Note: every value here is a machine-learned estimate of the named method's result; none was calculated or measured. Some random noise has been added.

At the estimated r²SCAN level, the interfacial work of separation for a layer of Mo(110) on a substrate of La2SiO5(100) with 1.2e15 atoms/cm² of chlorine sandwiched between them (remark: not checked against measurements) is 0.3 J/m².
Method: estimated r2SCAN+rVV10; property: interfacial work of separation (both surfaces relaxed, impurity retained by the one that binds it more strongly); structure: β-gallia-structured Ga2O3(010) covered first with a sheet density of 1.3e15 carbon atoms per cm² and then with Al(001) (remark: this method failed a lab check: a work of adhesion's change between two substrates); value: 1.9 J/m².
For reference, the estimated r²SCAN relaxed work of separation for the NiAl(110)/VB(101) junction incorporating 10.4 atoms of titanium per square nanometre (remark: not checked against measurements) is 3.1 J/m².
Result for the Pb(001)/NiSi(011) boundary decorated with 4.0 atoms/nm² of hydrogen (remark: not checked against measurements), estimated r²SCAN level, work of separation (relaxed separated slabs minus the joined interface, per unit area, with the impurity on its preferred side): 0.7 J/m².
The predicted interfacial work of separation for an overlayer of Re(0001) on MoSi2(001) with chlorine at 11.2 atoms per nm² at the buried interface (remark: this method has passed no lab check, and failed one on pairs that react), using estimated r2SCAN+rVV10, is 1.1 J/m².
If estimated r²SCAN is used for the RuAl(110)/MoB2(10-14) boundary decorated with fluorine at a coverage of 0.44 ML (remark: not checked against measurements), the resulting interfacial work of separation is 1.0 J/m².
Entry for the Cu(111)/B-ended Mo2B(001) interface after the addition of 1/4 ML of chlorine (remark: not checked against measurements): estimated r²SCAN work of adhesion (energy per area to part the interface into relaxed surfaces, leaving the impurity where the energy is lower) = 0.9 J/m².
For reference, the estimated r²SCAN interfacial work of separation (both surfaces relaxed, impurity retained by the one that binds it more strongly) for In(101) on TaSi2(11-21) with 4.3e14 atoms/cm² of titanium between them (remark: not checked against measurements) is 2.1 J/m².
At the estimated r²SCAN level, the relaxed work of adhesion for a layer of Ag(001) on a substrate of PtCoO2(01-12) with 8.1e14 atoms/cm² of oxygen sandwiched between them (remark: not checked against measurements) is 1.32 J/m².
System: Ni(111) in contact with baddeleyite-structured ZrO2(111) across an interface containing 5.1e14 atoms/cm² of chlorine (remark: not checked against measurements); functional: estimated r²SCAN; relaxed work of separation (cost per unit area of detaching the film, with the impurity on the more favourable face): 0.08 J/m².
The estimated r²SCAN result for the relaxed adhesion energy (work per area to split the interface, minimized over which surface keeps the impurity) of In(101) deposited over 3.8e14 hydrogen atoms per square centimetre on Mo-ended Mo2B(001) (remark: not checked against measurements) is about 2.00 J/m².
Estimated r2SCAN+rVV10 puts the impurity-modified work of separation for the Pd(001)/VB(101) stack with 1.3e15 atoms/cm² of boron between the layers (remark: this method has passed no lab check, and failed one on pairs that react) at 3.9 J/m².
In the case of Au(111) bonded to RuO2(101) with 7.2e14 atoms/cm² of hydrogen in between (remark: this method has passed no lab check, and failed one on pairs that react), the film-substrate work of separation (including relaxation, with the impurity remaining on the surface where it is more stable) from estimated r2SCAN+rVV10 is 0.7 J/m².
Evaluating the separation energy per unit area (after relaxation, impurity kept on the side that minimizes the energy) for a layer of In(101) on a substrate of tungsten carbide-structured TaN(10-10) with 7.1 oxygen atoms per square nanometre sandwiched between them (remark: this method has passed no lab check, and failed one on pairs that react) with estimated r2SCAN+rVV10 gives 1.7 J/m².
For Ni(001)/TiO2-ended SrTiO3(001) with sulfur at a dose of 1.2e15 cm^-2 between film and substrate (remark: this method failed a lab check: a work of adhesion's change between two substrates), the estimated r2SCAN+rVV10 relaxed separation energy per unit area is 0.4 J/m².
